Estimates for ideal, clean interfaces

Pt3Ge(101) grown on YPd3(100) was studied in ML-predicted r2SCAN+rVV10, where its work of separation W_sep equals 3.6 J/m^2.

Within ML-predicted r2SCAN+rVV10, R-3m La2GeI2(0001) on Pnma BaI2(001) is found to have a work of separation W_sep of 0.16 J/m^2.

CuAu(001) grown on KCl(100) was studied in ML-predicted r2SCAN+rVV10 (remark: this method failed a lab check: work of separation), where its work of separation W_sep equals 0.56 J/m^2.

RuAl(100) grown on LaN(100) was studied in ML-predicted r2SCAN+rVV10 (remark: this method failed a lab check: work of separation), where its work of separation W_sep equals 2.73 J/m^2.

CoB(210) grown on Pd(100) was studied in ML-predicted r2SCAN+rVV10, where its work of separation W_sep equals 4.12 J/m^2.

Within ML-predicted r2SCAN+rVV10, PaN(100) grown on TiO2(101) [I4_1/amd] (remark: this method failed a lab check: work of separation) is found to have a work of separation W_sep of 2.31 J/m^2.

Within ML-predicted r2SCAN+rVV10, YZn(110) grown on SrHg(110) is found to have a work of separation W_sep of 1.56 J/m^2.

Ti2GaN(0001) grown on LaYO3(110) was studied in ML-predicted r2SCAN+rVV10 (remark: this method failed a lab check: work of separation), where its work of separation W_sep equals 2.47 J/m^2.

Within ML-predicted r2SCAN+rVV10, Dy(0001) grown on Mo2C(010) is found to have a work of separation W_sep of 3.97 J/m^2.

P63/mmc Zn(0001) on R-3m RbHoSe2(10-11) was studied in ML-predicted r2SCAN+rVV10 (remark: this method failed a lab check: work of separation), where its work of separation W_sep equals 0.45 J/m^2.

Within ML-predicted r2SCAN+rVV10, VIr3(110) grown on AuSn(10-11) is found to have a work of separation W_sep of 3.43 J/m^2.

cubic GeTe(100) grown on MgWO4(010) was studied in ML-predicted r2SCAN+rVV10, where its work of separation W_sep equals 0.28 J/m^2.